Estimates, from a fitted model

# ML-estimated bulk modulus [GPa]; ML-estimated coefficient of thermal conductivity [W/(cm K)]
Fe8Hf3Nb, 180 0.13
Nb0.65Fe12.35, 160 0.30
PSSc, 110 0.060
Fe4O9Sb2, 160 0.052
NiS6Sr3 (P6322), 49 0.013
CuHf4Sb2, 130 0.10
rubidium strontium phosphate, 60 0.016
Re2Si, 290 0.16